Surrogate-model predictions

Compound, Space group, System, Method, "E_bind (F_O⁰ + vanadiumᵢ⁻² ⇌ (F_O–vanadiumᵢ)⁻², energy released on pairing) [eV]"
monoclinic HfO₂, "P2₁/c, #14", complex formed by a vanadium interstitial defect and F replacing O, ML-estimated HSE, 0.96